Machine-learning estimates, not calculations

surrogate r2SCAN+rVV10 gives Cmc21 WP2(021) on R-3m Bi(0001) an ideal work of separation (W_sep) of 0.7 J/m². surrogate r2SCAN+rVV10 predicts that Pm-3m ThTe(110) on Pm-3m TaIr3(111) has an ideal work of separation (W_sep) of 3 J/m². surrogate r2SCAN+rVV10 predicts that a film of α-SrTa2O6(100) on perovskite CaSnO3(100) has an ideal work of separation (W_sep) of 2.8 J/m². surrogate r2SCAN+rVV10 predicts that a film of fluorite-type NiSi2(110) on monoclinic TaON(100) (remark: this method failed a lab check: work of separation) has an ideal work of separation (W_sep) of 0.9 J/m². surrogate r2SCAN+rVV10 predicts that a film of cubic TiC(100) on perovskite NdRhO3(011) (remark: this method failed a lab check: work of separation) has an ideal work of separation (W_sep) of 2.5 J/m². surrogate r2SCAN+rVV10 predicts that Pnnm OsP2(010) on P-3m1 SnS2(0001) has an ideal work of separation (W_sep) of 0.1 J/m². surrogate r2SCAN+rVV10 gives a film of monoclinic LaTaO4(100) on cubic CsPbCl3(110) an ideal work of separation (W_sep) of 0.7 J/m². surrogate r2SCAN+rVV10 gives a film of cubic HoTl(110) on cubic LaSn3(110) an ideal work of separation (W_sep) of 1.8 J/m².